Subject: Hf0.26Nb0.74B2 ML-estimated indentation hardness
Hi, the value is 17.0 gigapascals.
Sample: In3LiO5. Known ML-estimated band gap energy: 3.4 electron volts.